## AlGaBiYO6 (P21)
ML-DFT-r2SCAN results
remark: without LO-TO splitting
highest phonon wavenumber at q = 0 (without LO–TO splitting): 713 cm^-1